Surrogate-model predictions

Formula & Symmetry & Case & Theory & Result \\
\hline
4H-SiC & P63mc & Al on C's site next to interstitial O & ML-estimated HSE06 & binding energy (positive if they attract) (Al_C(-1) + O_i(-2) → Al_C–O_i(-3)) -0.51 eV \\
wurtzite gallium nitride & P6$_3$mc & tungsten–carbon defect pair (W$_\text{Ga}$–C$_\text{Ga}$) & ML-estimated HSE06 & binding energy (positive if they attract) (Fermi level at the conduction band's bottom) 1.04 eV \\
monoclinic HfO2 & P21/c & interstitial Co next to interstitial F & ML-HSE06 & binding energy (positive if they attract) (between neutral defects) 3.37 eV \\
diamond cubic silicon & Fd$\bar{3}$m & nitrogen–copper defect pair (N$_\text{i}$–Cu$_\text{i}$) & ML-predicted HSE06 & binding energy (positive if they attract) (Cu_i(+1) + N_i(0) → Cu_i–N_i(+1)) 0.76 eV \\